formula & space group & case & theory & remark & result \\
\hline
K3P11 & Pbcn & - & ML-r²SCAN+rVV10 & - & m_h* 4.2 mₑ \\
trigonal MgHfI₆ & P3̄1c, no. 163 & - & ML-r²SCAN+rVV10 & - & electron effective mass m* 2.16 mₑ \\
cubic PoO₂ & Fm3̄m, no. 225 & - & ML-r²SCAN & - & ε_∞ 7.61 \\
cubic Sn & Fm3̄m, no. 225 & Mo in dilute solid solution & ML-r²SCAN & - & solution energy E_sol (elemental solute reference) 2.34 eV \\
Fm-3m Rh(111) on Fm-3m SrTe(100) & - & - & ML-r²SCAN+rVV10 with HSE06 band edges & this method failed a lab check & E_c − E_F at the interface 0.67 eV \\
CdI₂O₆ (2L) & - & - & ML-r²SCAN+rVV10 & this method failed a lab check & separation energy per unit area 0.789 J/m^2 \\
orthorhombic RhO₆Ge & Fmmm, no. 69 & - & ML-r²SCAN & - & bare plasma frequency ω_pl 1.23 eV \\
film of orthorhombic Cu₃Al(100) on hexagonal PbI₂(0001) [4H polytype] & - & - & ML-r²SCAN+rVV10 & this method failed a lab check & work of separation per unit area 0.30 J/m^2 \\